Predictions of a model fitted to DFT for possibly hypothetical materials (not first-principles results)

ML-r²SCAN run on urusovite (CuAlO(AsO4)), (100) facet finished: ionization potential = 7.41 eV
ML-r2SCAN+rVV10 run on monoclinic Rb2SrBeH6(31-1) surface [C2/m, #12] finished: ionization potential = 4.68 eV
ML-r2SCAN+rVV10 run on melt-quenched amorphous S0.48Se0.21Te0.18Ge0.13 (remark: a learned potential made the glass) finished: formation energy = -0.03 eV/atom
ML-r²SCAN run on MoMnAu14 [P4/mmm], neutral Mn vacancy, Mn-rich finished: formation energy = 1.18 eV
an ML model of the study of adsorption in HSE06 (starting from r2SCAN's structures) run on tetragonal Ba2SeSO6(203) surface [P42/nmc, #137] finished: adsorption energy of O by HSE06 = 2.88 eV
ML-r2SCAN with HSE06 band edges run on wurtz-stannite Cu2HgSiSe4, Li on the Hg site, at the chemical potential limit most favorable to the defect (remark: further charges may be stable) finished: formation energy with Fermi level in mid gap = 0.10 eV
ML-r2SCAN+rVV10 run on amorphous Hf45C39Te16 oxide (remark: a learned potential made the glass) finished: Young's modulus = 73 GPa
ML-r²SCAN run on cubic potassium hexafluoroniobate [Fm-3m, #225] finished: electron effective mass = 29 m_e